Estimated by a model fitted to DFT

With surrogate HSE06, we obtain for substitutional Hf paired with C at an interstitial site in c-Si an association energy (neutral pair from neutral constituents, energy released on pairing) of 0.74 eV.
With estimated r²SCAN, we obtain for migration of the Nb interstitial in Se1 Zn1 (space group F-43m) (zinc-blende, 2+ charge state) a migration barrier of 1.12 eV.
Calculations on migration of the Hf interstitial in S2 W1 (space group P63/mmc) (bulk 2H, 2+ charge state) with surrogate HSE06 yield a migration barrier of 1.63 eV.
Calculations on Sr on Zr's site next to Ta on Zr's site in monoclinic ZrO2 (space group P21/c) with ML-estimated HSE06 (remark: shallow levels aren't counted) yield a transition level ε(−/2−) measured from the VBM of 4.95 eV.
With ML-predicted HSE06, we obtain for In incorporated on the Ga sublattice paired with Nb incorporated on the Ga sublattice in wurtzite GaN (remark: shallow levels aren't counted) a transition level ε(2+/+) measured from the VBM of 2.09 eV.
Calculations on migration of the Co interstitial in O3 Y2 (space group Ia-3) (bixbyite, neutral charge state) with ML-predicted r²SCAN yield a migration barrier of 0.83 eV.
Calculations on Ba incorporated on the Hf sublattice paired with a Hf-site vacancy in monoclinic HfO2 (space group P21/c) with ML-HSE06 (remark: shallow levels aren't counted) yield a transition level ε(2−/4−) measured from the VBM of 2.4 eV.
Calculations on Mn migration by the interstitial mechanism in TiO2 (space group P42/mnm) (rutile, charge +1) with surrogate r²SCAN yield a migration barrier of 0.8 eV.
With surrogate HSE06, we obtain for C incorporated on the O sublattice paired with Na at an interstitial site in alpha-Al2O3 (space group R-3c) (remark: shallow levels aren't counted) a transition level ε(+/0) measured from the VBM of 3.18 eV.
Calculations on C incorporated on the Si sublattice paired with Cd incorporated on the Zr sublattice in zircon (ZrSiO4) with estimated HSE06 (remark: shallow levels aren't counted) yield a transition level ε(+/0) measured from the VBM of 0.53 eV.
With estimated HSE06, we obtain for Li incorporated on the Si sublattice paired with vanadium at an interstitial site in alpha-quartz SiO2 (space group P3221) (remark: shallow levels aren't counted) a transition level ε(0/−) measured from the VBM of 3.78 eV.
Calculations on migration of the Cr interstitial in F3 Y1 (space group Pnma) (orthorhombic, 3+ charge state) with surrogate r²SCAN yield a migration barrier of 1.88 eV.
With estimated HSE06, we obtain for Ca incorporated on the In sublattice paired with Ga incorporated on the P sublattice in ZB InP an association energy (Ca_In⁻ + Ga_P⁴⁺ -> (Ca_In-Ga_P)³⁺, energy released on pairing) of 1.58 eV.
With surrogate HSE06, we obtain for Cu at an interstitial site paired with H at an interstitial site in Ge-I an association energy (Cu_i⁺ + H_i⁻ -> (Cu_i-H_i)⁰, energy released on pairing) of 1 eV.
With ML-predicted HSE06, we obtain for C on Si's site next to Cu on Si's site in zinc-blende SiGe (space group F-43m) (an ordered alloy) an association energy (C_Si⁰ + Cu_Si⁻ -> (C_Si-Cu_Si)⁻, energy released on pairing) of 0.22 eV.
With ML-HSE06, we obtain for S incorporated on the O sublattice paired with Sb incorporated on the Zn sublattice in zincite (ZnO) an association energy (S_O⁰ + Sb_Zn⁺ -> (S_O-Sb_Zn)⁺, energy released on pairing) of 0.12 eV.